1. calcium difluoride (CaF2) [C2/c, #15], (10-2) slab, from the bulk band edges: ML-HSE ionization energy 9.36 eV